ML-r2SCAN+rVV10 with HSE06 band edges predicts that the WSi2(110)/1L-phosphorene junction (remark: this method failed a lab check) has an electron injection barrier of 0.50 eV.